Machine-learning estimates for materials that may not exist.

| crystal | symmetry | theory | maximum integrated spin magnetization within an atomic sphere [Bohr magnetons] |
|---|---|---|---|
| cubic Sc-Ga-Ni-Pd compound Sc3Ga5NiPd12 | No. 221 | ML-r2SCAN meta-GGA | 0.8 |
| GdAl2B4W6 | I4/mmm | ML-r2SCAN meta-GGA | 7.0 |
| rhombohedral Sc5Cr4Pt2O11 (scandium chromium platinum oxide) | No. 166 | ML-r2SCAN+U | 2.9 |
| TaCoCu | Imma | ML-r2SCAN meta-GGA | 1.4 |
| tetragonal Pd2MnGaTe4 (palladium manganese gallium telluride) | No. 82 | ML-r2SCAN+rVV10 | 4.1 |
| Ag2VCaTe4 | I-4 | ML-r2SCAN+rVV10 | 1.7 |
| VCoNi2 | I-4m2 | ML-r2SCAN meta-GGA | 1.5 |
| tetragonal Fe2O(O2)2 | No. 97 | ML-r2SCAN+U | 3.5 |
| orthorhombic KBaCoF6 (potassium barium cobalt fluoride) | No. 74 | ML-r2SCAN+U | 3.1 |
| triclinic MnFe3F10 (manganese iron fluoride) | No. 1 | ML-r2SCAN+U | 4.1 |
| monoclinic Zr-Mn-Pd-Pt compound ZrMn4Pd12Pt | No. 12 | ML-r2SCAN meta-GGA | 4.2 |
| LaCu4Al8 | I4/mmm | ML-r2SCAN meta-GGA | 0.3 |
| RbNiP3S9 | P1 | ML-r2SCAN+U | 1.5 |
| monoclinic Zr4Mn4Cu2N7 (zirconium manganese copper nitride) | No. 12 | ML-r2SCAN meta-GGA | 3.2 |
| tetragonal Y-Mn-Pd compound Y4MnPd3 | No. 123 | ML-r2SCAN meta-GGA | 4.1 |
| orthorhombic Ba3NpN4 (barium neptunium nitride) | No. 31 | ML-r2SCAN meta-GGA | 0.8 |
| trigonal Co2Cu4Ir7Os7Pt4 | No. 164 | ML-r2SCAN meta-GGA | 1.9 |
| orthorhombic LaCo2GeN | No. 63 | ML-r2SCAN meta-GGA | 1.2 |
| monoclinic Cs2LiNiF6 (cesium lithium nickel fluoride) | No. 12 | ML-r2SCAN+U+rVV10 | 1.0 |
| monoclinic Na5UO5 (sodium uranium oxide) | No. 12 | ML-r2SCAN+U | 0.8 |
| monoclinic Zn-Cu-Sn compound Zn8CuSn2 | No. 12 | ML-r2SCAN meta-GGA | 0.4 |
| orthorhombic CoMg2F7 (cobalt magnesium fluoride) | No. 65 | ML-r2SCAN meta-GGA | 3.0 |
| monoclinic Mn-Mo-Pd compound Mn2MoPd8 | No. 12 | ML-r2SCAN meta-GGA | 4.1 |
| tetragonal LaMnV4O9 (lanthanum manganese vanadium oxide) | No. 87 | ML-r2SCAN meta-GGA | 3.9 |